Surrogate-model predictions

According to ML-predicted HSE06, a complex of La in place of one Hf atom and Ni in place of one Hf atom in monoclinic HfO2 (remark: shallow levels aren't counted) has a +2/+1 ionization level above the VBM of 0.11 eV. According to ML-HSE06, the As_C-Cu_i complex in 3C-SiC [F-43m] (remark: shallow levels aren't counted) has a transition level for +2/0 relative to the VBM of 1.68 eV.